| formula | space group | system | theory | remark | result |
|---|---|---|---|---|---|
| film of Mg3Sb2(10-11) on Xe(100) | - | - | ML-r²SCAN+rVV10 with HSE06 band edges | - | E_v(film) - E_v(substrate) 4.77 eV |
| PtAsSe3 | P2_1/m | - | ML-r²SCAN+rVV10 | - | plasma frequency ω_p 2.44 eV |
| CrRh3 | P6_3/mmc | (20-21) surface | ML-r2SCAN | - | E_surf 2.43 J/m² |
| BaB2Se6 | C2/m | barium-on-boron antisite, growth conditions giving the lowest defect formation energy | ML-r²SCAN with HSE06 band edges | further charges may be stable | defect formation energy at mid-gap 2.49 eV |
| ZrSiS | P4/nmm | - | ML-PBEsol with spin–orbit coupling | - | electron-phonon resistivity at 300 K 21.2 μΩ cm |
| Ru(11-20)/ML ZrS3 junction | - | - | ML-r²SCAN+rVV10 | - | work per unit area to rigidly separate the interface 5.13 J/m² |
| ordered Hf0.5Zr0.5I3 | C2/m | - | ML-r²SCAN+U+rVV10 | - | hole mass 1.75 m₀ |
| Ag2SnSbSe4 | I4/mmm | (112) surface | ML-r²SCAN+rVV10 | - | E_surf 0.43 J/m² |
| Nb3Te4(10-10)/AgTmOSe(102) (P4/nmm) | - | - | ML-r²SCAN+rVV10 | this method failed a lab check | work of separation 1.12 J/m² |
| CoGa(110)/Ca2SnO4(101), fit 2 | - | - | ML-r²SCAN+rVV10 | this method failed a lab check | work of separation 1.12 J/m² |
| Pd2S3 | Pmmn | (001) surface | ML-r2SCAN | - | E_surf 0.07 J/m² |
| Os3Rh | P-6m2 | - | ML-r2SCAN | - | electron-phonon resistivity at 300 K 8.1 μΩ cm |
| BaSb2F12 | P-1 | - | ML-r²SCAN and r²SCAN+rVV10 | - | electronic dielectric constant 2.21 |
| PbTiO3/Ca0.5Ba0.5TiO3 heterojunction, (001) orientation, at the in-plane lattice constant of Ba0.5Sr0.5Sn0.25Ge0.75O3 | - | - | an ML model of a dielectric-dependent hybrid with spin–orbit coupling | this method failed a lab check | E_v(first layer) - E_v(second layer) 1.03 eV |
| melt-quenched amorphous N42H58 (mass density 1.716 g cm⁻³) | - | - | ML-r²SCAN+rVV10 | a learned potential made the glass | formation energy E_f -0.34 eV/atom |
| NbN on Ge(110) | - | - | ML-r²SCAN with HSE06 band edges | this method failed a lab check | Schottky barrier height for electrons 0.67 eV |
| HfIrGa2 | Cmcm | - | ML-r2SCAN | - | plasma frequency ω_p 4.37 eV |
| ordered Sr1.5Ca0.5MnO4 | P-1 | - | ML-r²SCAN+rVV10 | - | shear modulus μ 79 GPa |
| Fe | Pm-3n | single vanadium impurity atom | ML-r2SCAN | - | dissolution energy from the elemental solute -0.33 eV |
| P-3m1 MgCl2(0001) on Ima2 Ca2Ga2O5(010) | - | - | ML-r²SCAN+rVV10 | this method failed a lab check | work of separation 0.26 J/m² |
| melt-quenched amorphous 47.3HfO2–18.3Al2O3–34.3ZrO2 (mol%) | - | - | ML-r²SCAN+rVV10 | a learned potential made the glass | elastic modulus (E) 148 GPa |
| In(101)/ML MoS2 junction | - | - | ML-r²SCAN+rVV10 with HSE06 band edges | this method failed a lab check | Schottky barrier height for electrons 0.24 eV |
| a-Co61Zr18Nb12B9 | - | - | ML-r2SCAN | a learned potential made the glass | material density 8.13 g/cm³ |
| Ag(111)/ML MoSi2N4 junction | - | - | ML-r²SCAN+rVV10 with HSE06 band edges | this method failed a lab check | Schottky barrier height for electrons 0.12 eV |
| FrSbSe2 | P-1 | (001) surface | ML-r²SCAN+rVV10 | - | E_surf 0.22 J/m² |
| Sr3Cu2P3 | Cmcm | (010) surface | ML-BEEF-vdW, on RPBE's structures | - | adsorption energy ΔE_H calculated with the BEEF-vdW functional -0.29 eV |
| monolayer SnS2 on Mo(111) | - | - | ML-r²SCAN+rVV10 with HSE06 band edges | this method failed a lab check | Schottky barrier height for electrons 0.77 eV |
| Mg0.6875Zn0.3125S/In0.1875Ga0.8125As0.75Sb0.25 heterojunction, (110) orientation, at the in-plane lattice constant of Ge | - | - | ML-HSE06 with spin–orbit coupling | this method failed a lab check | E_c(second layer) - E_c(first layer) -0.43 eV |
| Ge4Co | I4/m | (101) surface | an ML model of the study of adsorption in HSE06 (starting from r²SCAN's structures) | - | OH adsorption energy (HSE06) -0.05 eV |
| Pd(110)/ML arsenene junction | - | - | ML-r²SCAN+rVV10 | - | work per unit area to rigidly separate the interface 2.64 J/m² |
| Hf3W deposited on amorphous HfO2 | - | - | ML-r2SCAN | a learned potential made the glass | unrelaxed W_ad 3.78 J/m² |
| film of hexagonal GaN(11-20) on TlInTe2(100) | - | - | ML-r²SCAN+rVV10 with HSE06 band edges | - | E_v(film) - E_v(substrate) -1.16 eV |